Q: What does ML-r2SCAN with spin–orbit coupling give for K₈Pb₃HgCl₁₆ (No. 12)?
A: The spin-splitting energy ΔE (VB) is 0.00 meV.